1. Gd$_2$SrO$_4$ [#62]: ML-DFT-HSE06 electronic contribution to the dielectric constant 3.82
2. TlYMnSe3 [Cmcm]: ML-DFT-r2SCAN electronic part of the relative permittivity at the r²SCAN level 6.87
3. MnS$_2$ [#166]: ML-r2SCAN and r2SCAN+rVV10 electronic contribution to the dielectric constant 13.5
4. Bi$_2$Lu$_2$ZnBa$_3$S$_{12}$ [#115]: ML-DFT-r2SCAN electronic contribution to the dielectric constant 7.45
5. HoCa3(CN2)2F5 [Cm]: ML-DFT-r2SCAN electronic part of the relative permittivity at the r²SCAN level 2.93
6. La$_2$Si$_3$O$_9$ [#12]: ML-DFT-r2SCAN electronic contribution to the dielectric constant 3.32
7. CuTlF$_6$ [#148]: ML-DFT-HSE06 electronic contribution to the dielectric constant 3.30
8. Nd$_3$SbO$_7$ [#20]: ML-DFT-HSE06 electronic contribution to the dielectric constant 3.87
9. Ag$_3$SbS$_4$ [#167]: ML-DFT-r2SCAN electronic part of the relative permittivity at the r²SCAN level 9.3
10. Nb$_4$Ga$_4$Sr$_7$RaO$_{24}$ [#215]: ML-PBE0 electronic contribution to the dielectric constant 4.18
11. MgYLaO$_4$ [#19]: ML-DFT-HSE06 electronic contribution to the dielectric constant 3.80
12. Ga$_2$HgGeAsP$_3$ [#1]: ML-DFT-r2SCAN electronic part of the relative permittivity at the r²SCAN level 12.0
13. Ba$_5$Ge$_2$As$_6$ [#15]: ML-DFT-r2SCAN electronic part of the relative permittivity at the r²SCAN level 9.6
14. NiHfF$_5$ [#15]: ML-r2SCAN+U and HSE06 electronic contribution to the dielectric constant 2.23
15. Ge$_9$Pd$_2$PbO$_{24}$ [#65]: ML-DFT-HSE06 electronic contribution to the dielectric constant 4.72
16. KBaBPb2S7 [I-4m2]: ML-DFT-HSE06 electronic contribution to the dielectric constant 6.24
17. MoCuO$_3$F$_2$ [#25]: ML-PBEsol+U electronic contribution to the dielectric constant 4.08
18. Fe$_5$Na$_{17}$O$_{16}$ [#8]: ML-DFT-HSE06 electronic contribution to the dielectric constant 2.87
19. V$_2$SrO$_6$ [#162]: ML-HSE06, on the structure from r2SCAN ion-clamped dielectric constant from the HSE06 hybrid functional 5.18
20. NbCrNi$_2$O$_6$ [#24]: ML-DFT-HSE06 electronic contribution to the dielectric constant 4.97
21. CsClO$_4$ [#1]: ML-DFT-r2SCAN electronic part of the relative permittivity at the r²SCAN level 2.20
22. BaRu2O6 [P-31m]: ML-r2SCAN and PBEsol+U electronic contribution to the dielectric constant 8.8
23. GaP$_3$O$_9$ [#9]: ML-DFT-r2SCAN electronic contribution to the dielectric constant 2.59
24. Ba2La2S5 [Cmce]: ML-DFT-HSE06 electronic contribution to the dielectric constant 5.69